{"formula": "PbSnO₃/KTa₀.₅Nb₀.₅O₃, (001) orientation, at the in-plane lattice constant of PbZr₀.₅Hf₀.₅O₃", "xc": "an ML model of a dielectric-dependent hybrid + SOC", "remark": "this method failed a lab check", "electron barrier from the first layer into the second [eV]": -0.31}
{"formula": "PbTiO₃/LaGa₀.₅In₀.₅O₃, (001) orientation, at the in-plane lattice constant of SrTiO₃", "xc": "an ML model of a dielectric-dependent hybrid + SOC", "remark": "this method failed a lab check", "electron barrier from the first layer into the second [eV]": 1.91}
{"formula": "SrSn0.75Ge0.25O3/PbTiO3 on PbSn0.5Ti0.5O3(001)", "xc": "an ML model of a dielectric-dependent hybrid + SOC", "remark": "this method failed a lab check", "electron barrier from the first layer into the second [eV]": 0.10}
{"formula": "NaNbO₃/NaTaO₃, (001) orientation, at the in-plane lattice constant of PbHfO₃", "xc": "an ML model of a dielectric-dependent hybrid + SOC", "remark": "this method failed a lab check", "electron barrier from the first layer into the second [eV]": 0.61}
{"formula": "β-In0.5Ga1.5O3/β-In0.25Ga1.75O3 on β-Al1.5In0.5O3(001)", "xc": "an ML model of a dielectric-dependent hybrid + SOC", "remark": "this method failed a lab check", "electron barrier from the first layer into the second [eV]": 0.17}
{"formula": "β-In0.25Ga1.75O3/β-Al0.75Ga1.25O3 on β-In0.25Ga1.75O3(−201)", "xc": "an ML model of a dielectric-dependent hybrid + SOC", "remark": "this method failed a lab check", "electron barrier from the first layer into the second [eV]": 0.55}
{"formula": "YLuO3/AgTaO3 on KNb0.75Sb0.25O3(001)", "xc": "an ML model of a dielectric-dependent hybrid + SOC", "remark": "this method failed a lab check", "electron barrier from the first layer into the second [eV]": -2.90}
{"formula": "β-Al₀.₅In₀.₅GaO₃/β-In₀.₂₅Ga₁.₇₅O₃, (010) orientation, at the in-plane lattice constant of β-Al₀.₂₅In₀.₅Ga₁.₂₅O₃", "xc": "an ML model of a dielectric-dependent hybrid + SOC", "remark": "this method failed a lab check", "electron barrier from the first layer into the second [eV]": -0.18}
{"formula": "PbZr₀.₅Ti₀.₅O₃/Ba₀.₅Sr₀.₅Ti₀.₂₅Ge₀.₇₅O₃, (001) orientation, at the in-plane lattice constant of SrTiO₃", "xc": "an ML model of a dielectric-dependent hybrid + SOC", "remark": "this method failed a lab check", "electron barrier from the first layer into the second [eV]": -0.32}
{"formula": "BaTi₀.₅Ge₀.₅O₃/PbZr₀.₇₅Sn₀.₂₅O₃, (001) orientation, at the in-plane lattice constant of Ba₀.₅Pb₀.₅Zr₀.₅Ge₀.₅O₃", "xc": "an ML model of a dielectric-dependent hybrid + SOC", "remark": "this method failed a lab check", "electron barrier from the first layer into the second [eV]": -0.06}
{"formula": "NaTaO₃/NaSbO₃, (001) orientation, at the in-plane lattice constant of KSbO₃", "xc": "an ML model of a dielectric-dependent hybrid + SOC", "remark": "this method failed a lab check", "electron barrier from the first layer into the second [eV]": -1.52}
{"formula": "CaTiO3/AgTa0.75Nb0.25O3 on BaSn0.5Ge0.5O3(001)", "xc": "an ML model of a dielectric-dependent hybrid + SOC", "remark": "this method failed a lab check", "electron barrier from the first layer into the second [eV]": -0.27}